All results below come from a machine-learned surrogate that estimates what the named method would give; none is a calculation or measurement. Some random noise has been added.

Result for CuAu(101) on TaN(110) (rock salt structure) with 11.0 atoms of B per square nanometre between them (remark: not checked against measurements), ML-r2SCAN level, impurity-modified work of separation: 2.05 J/m2.
Within ML-r2SCAN+rVV10, the work of separation (relaxed, with the impurity staying on whichever surface gives the lower energy) for CoAl(110) on rock salt-type MgO(001) with a sheet density of 3.8e14 Mg atoms per cm² trapped beneath the film (remark: this method failed a lab check: a work of adhesion's change between two substrates) comes to 0.68 J/m².
The ML-r2SCAN number for the work of separation of Cu(111) on TaN-ended TaN(11-21) (ε-TaN structure) with 11.4 F atoms per square nanometre between them (remark: not checked against measurements) is about 0.0 J/m².
With exchange and correlation described by ML-r2SCAN+rVV10, the relaxed separation work (lower of the values for leaving the impurity on the film or on the substrate) for W(110) deposited over 1/3 ML of H on TiC(001) (rock salt structure) (remark: this method has passed no lab check, and failed one on pairs that react) is 3.0 J/m².
[ML-r2SCAN] The interfacial work of separation for the Sn(100)/β-YF3-type YF3(001) interface after the addition of 9.2 F atoms per square nanometre (remark: not checked against measurements) is 0.7 J/m².
Note on the Cu(001)-on-WC-ended ζ-Fe2N-type W2C(110) interface carrying a sheet density of 1.1e15 Cl atoms per cm² (remark: not checked against measurements): relaxed work of separation (cost per unit area of detaching the film, with the impurity on the more favourable face) with ML-r2SCAN is 1.3 J/m².
For reference, the ML-r2SCAN work of adhesion (energy per area to part the interface into relaxed surfaces, leaving the impurity where the energy is lower) for V-ended aluminium diboride-type VB2(0001) covered first with H at 11.8 atoms per nm² and then with CoAl(110) (remark: not checked against measurements) is 2.5 J/m2.
We consider Rh(111)/VN(001) (rock salt structure) with 5.4e14 atoms/cm² of Cl between film and substrate (remark: not checked against measurements), for which the ML-r2SCAN work of separation (relaxed separated slabs minus the joined interface, per unit area, with the impurity on its preferred side) is about 0.4 J/m2.
Checked the ML-r2SCAN relaxed adhesion energy (work per area to split the interface, minimized over which surface keeps the impurity) for the Ag(111)/MoSi2(001) (molybdenum disilicide structure) boundary decorated with P at a dose of 9.8e14 cm^-2 (remark: not checked against measurements) and got about 0.7 J/m2.
As for an interface holding 0.92 ML of P between Au(001) and NaF(001) (rock salt structure) (remark: not checked against measurements), the work of separation after relaxation with ML-r2SCAN comes out at 0.2 J/m².
In the ML-r2SCAN description of TaB(111) (CrB structure) coated with Zn(0001), with 4.9e14 atoms/cm² of F at the boundary (remark: not checked against measurements), the impurity-modified work of separation is 1.24 J/m².
Density functional theory with ML-r2SCAN+rVV10 puts the work of adhesion (energy per area to part the interface into relaxed surfaces, leaving the impurity where the energy is lower) for the Bi(0001)/wurtzite-type AlN(10-10) boundary decorated with N at 8.3 atoms per nm² (remark: this method failed its lab check) at about 0.32 J/m2.
According to ML-r2SCAN, the work of separation (relaxed, with the impurity staying on whichever surface gives the lower energy) for the Ir(111)/TiN(110) (rock salt structure) interface with a sheet density of 2.4e14 C atoms per cm² (remark: not checked against measurements) equals 3.1 J/m².
This section concerns Ni(001)/bixbyite-type In2O3(110) with 0.58 ML of B between film and substrate (remark: not checked against measurements), whose work of separation in ML-r2SCAN is 2.3 J/m².
The work of separation (relaxed separated slabs minus the joined interface, per unit area, with the impurity on its preferred side) that ML-r2SCAN+rVV10 assigns to an interface holding 1/2 ML of Cl between Co(0001) and TiO2(100) (rutile structure) (remark: this method failed a lab check: a work of adhesion's change between two substrates) is about 0.5 J/m2.
Here the work of separation (relaxed separated slabs minus the joined interface, per unit area, with the impurity on its preferred side) for the Pt(001)/Fe2P-type Pd2Si(11-21) interface after the addition of an amount of Mn equivalent to 1/2 ML (remark: not checked against measurements) is given by ML-r2SCAN as 2.7 J/m2.
